A fitted model's guesses for materials that may not exist (not calculations)

Calculations on Ni2CdSnSe4 (nickel cadmium tin selenide) (I-42m, no. 121) with ML-GW (G0W0@HSE06) yield an estimated band gap of 0.56 eV. With ML-HSE06+D3, we obtain for HgBr2 (mercury bromide) (Ibam, no. 72) an estimated band gap of 3.03 eV. With ML-HSE06 hybrid DFT, we obtain for Si3B22C4 (P1) an estimated band gap of 2.55 eV. With ML-HSE06 hybrid DFT, we obtain for S4SiTl2Zn (Amm2, no. 38) an estimated band gap of 2.26 eV.